At the ML-HSEsol level, monoclinic Ti3Bi3As2O6 (space group C2/c) shows a predicted energy gap of 0.00 eV.
According to ML-DD-RSH-CAM with spin-orbit coupling, triclinic Cs2Sn2Se3 (space group P-1) has a predicted energy gap of 2.32 eV.
According to ML-HSE06, rhombohedral MgZn3S4 (space group R-3) has a predicted energy gap of 3.58 eV.
According to ML-HSE06, monoclinic Cu2ZnSiSe2S2 (space group Pc) has a predicted energy gap of 2.44 eV.
At the ML-HSE06 level, trigonal Pb2CdI6 (space group P-31m) shows a predicted energy gap of 3.02 eV.
According to ML-GW (G0W0@HSE06), monoclinic HgCdSe2 (space group Cm) has a predicted energy gap of 0.83 eV.
According to ML-GW (G0W0@r²SCAN), monoclinic SnGe7P16 (space group Pm) has a predicted energy gap of 1.59 eV.
According to ML-HSE06, monoclinic NaYMgWO6 (space group P2_1) has a predicted energy gap of 5.12 eV.
At the ML-HSE06 level, tetragonal Cu3Cd2B3S8 (space group P-4) shows a predicted energy gap of 2.91 eV.
According to ML-HSE06, trigonal ZnIn4Se5 (space group P-3m1) has a predicted energy gap of 1.17 eV.
According to ML-HSE06, CdW3O4F4 (space group Pm) has a predicted energy gap of 0.63 eV.
At the ML-HSE06 level, rhombohedral Ag8In7AlO16 (space group R-3m) shows a predicted energy gap of 1.75 eV.
According to ML-HSE06, Na2PdCr2O8 (space group P-1) has a predicted energy gap of 2.56 eV.
According to ML-HSE06, rhombohedral Bi3Sb3WO12 (space group R-3) has a predicted energy gap of 2.74 eV.
According to ML-HSE06, triclinic PbCr4F7 (space group P1) has a predicted energy gap of 1.88 eV.
According to ML-HSE06, monoclinic MnSb2Se4 (space group C2/m) has a predicted energy gap of 1.32 eV.
According to ML-HSE06, Cs2Ce2HfS6 (space group Pm) has a predicted energy gap of 2.34 eV.
According to ML-HSE06, monoclinic CsHgAlTe3 (space group Cm) has a predicted energy gap of 1.69 eV.
According to ML-HSE06, triclinic C5H11N2O5As (space group P-1) has a predicted energy gap of 5.12 eV.
According to ML-HSE06, monoclinic AlHfTaO6 (space group P2_1/c) has a predicted energy gap of 5.28 eV.
At the ML-HSE06 with spin-orbit coupling level, orthorhombic Bi3GeS6 (space group Cmc2_1) shows a predicted energy gap of 0.00 eV.
At the ML-HSE06 level, Ba15Zn2Sb3Ru3O8 (space group P-6m2) shows a predicted energy gap of 0.04 eV.
At the ML-HSE06 level, Li3P4O7F (space group P63mc) shows a predicted energy gap of 5.06 eV.
At the ML-HSE06 level, rhombohedral Na4Y3CrO8 (space group R-3m) shows a predicted energy gap of 4.92 eV.
At the ML-HSE06 level, trigonal Rb2NbF6 (space group P-3m1) shows a predicted energy gap of 2.31 eV.
At the ML-HSE06 level, tetragonal YbHo2NbSe6S (space group I4mm) (remark: 4f levels left out) shows a predicted energy gap of 0.05 eV.
According to ML-GW (G0W0@r²SCAN), orthorhombic Al2GeO5 (space group Pnma) has a predicted energy gap of 7.04 eV.
At the ML-HSE06 level, triclinic KSbZrSe4 (space group P-1) shows a predicted energy gap of 1.64 eV.
At the ML-HSE06 level, Sn5ZnGa6S15 (space group Ama2) shows a predicted energy gap of 2.75 eV.
At the ML-HSE06 level, orthorhombic Na2ZnH3 (space group Cmce) shows a predicted energy gap of 2.83 eV.
At the ML-HSE06 level, HfTi10SnN5 (space group C2) shows a predicted energy gap of 0.00 eV.
At the ML-HSE06 level, triclinic Gd(C6H4O3N)(RuO4)·2H2O (space group P-1) shows a predicted energy gap of 3.64 eV.